# Machine-learning estimates (not simulated directly)

[ML-r2SCAN+U+rVV10 and HSE06] F8Mn2W (P-1): highest polar longitudinal frequency = 642 cm-1
[ML-r²SCAN] Ag6Cu3O24S4Se2 (Cc): highest polar longitudinal frequency = 1181 cm-1
[ML-r2SCAN and r2SCAN+rVV10] In6Se2S2O5 (Cc): highest polar longitudinal frequency = 656 cm-1
[ML-r2SCAN+U and HSE06] AcO4Sb (Cmmm): highest polar longitudinal frequency = 751 cm-1
[ML-r2SCAN+rVV10 and HSE06] C6H4La2N2PS (P1): highest polar longitudinal frequency = 3132 cm-1
[ML-r2SCAN+rVV10 and r2SCAN] HoRbS2 (R-3m): highest polar longitudinal frequency = 297 cm-1
[ML-r2SCAN and r2SCAN+rVV10] CaMg5Sb4 (P2_1): highest polar longitudinal frequency = 281 cm-1
[ML-r²SCAN] BaCaCd2O6Sr2 (P-1): highest polar longitudinal frequency = 557 cm-1